Learned estimates of DFT results for known or invented materials

Formula; Symmetry; Functional; Bulk resistivity at room temperature [uOhm cm]
AlCo4Zn3; #123; ML-PBEsol; 10
Sc4MgAg3; Pmmm; ML-r²SCAN; 35